β-Al0.25In0.25Ga1.5O3/β-Al0.5Ga1.5O3 on β-Al1.25In0.25Ga0.5O3(−201) was studied in an ML model of a dielectric-dependent hybrid+SOC (remark: this method failed a lab check), where its valence band offset ΔE_v (positive if lower in β-Al₀.₅Ga₁.₅O₃) equals 0.18 eV. melt-quenched amorphous Te₀.₅₇Bi₀.₂₂Sc₀.₁₄Si₀.₀₇Ox was studied in ML-r2SCAN+rVV10 (remark: a learned potential made the glass), where its modulus of elasticity equals 48.0 GPa. Within ML-r2SCAN+rVV10 with HSE06 band edges, the SrO-terminated cubic perovskite-type SrTiO₃(001)–NiAl(110) interface is found to have an electron Schottky barrier of 0.30 eV. Within ML-r2SCAN meta-GGA, Sn16Te5PbC3Se15 (space group I4/mmm) is found to have a ΔE_f of -0.21 eV per atom.